Estimates, from a fitted model

# ML-estimated band gap [eV]; ML-estimated formation enthalpy [eV per atom]; ML-estimated modulus of compression [GPa]
NaSnAsSe5 1.63 -0.46 21.2
K2Pt(IO3)6 2.41 -0.62 29.7
C2/c RbSrH6N3 3.48 -0.49 22.2
Cs2SrV2O7 3.33 -2.6 34.5
Sr2HgN2 1.29 -0.56 62
Zr0.99Co0.01O2 5.20 -3.8 179
AlSb2S4Cl 1.91 -0.73 26.2
TlGdSe2 1.61 -1.5 40.6
Hg0.9Cd0.1In2Se4 1.33 -0.55 33.2
WSe0.1O1.9 1.00 -2.0 222
CrFeSI3 1.29 -0.55 20.6
EuCdSiS4 2.64 -1.4 46.4
In2S2.16Te0.84 2.01 -0.66 23.0
Eu0.02Y1.98SO2 4.74 -3.7 122
Cu2.01K0.04Mn0.98Sn0.99Se4 1.25 -0.47 55
AgAlSiSe4 2.90 -0.68 41.2
Cr2.25In0.75Se4 0.85 -0.67 60
Co2Os2O7 0.41 -1.2 211
Ba6Sm3Nb3As2S21 1.70 -1.7 46.1
KGdPd0.25Pt0.75O3 1.66 -2.2 97
Zn0.09Cd2.91As2 0.27 -0.12 56
Cs3N 1.02 -0.11 10.3
CuAl0.42Ga0.58Te2 1.54 -0.41 52
K0.47Na0.53PSe2 2.12 -0.64 18.4